Approximate values from a learned model for real and hypothetical materials (not first-principles results):

Formula	Symmetry	Case	Theory	Ionization potential [eV]
barium chromium tantalum oxide Ba2CrTaO6	#225	(1 1 1) face, from the bulk band edges	ML-DFT-HSE06	4.61